Estimates, from a fitted model

Panel (b): Pbca Pt(IO3)2, room-temperature ML-estimated hardness 10.0 GPa.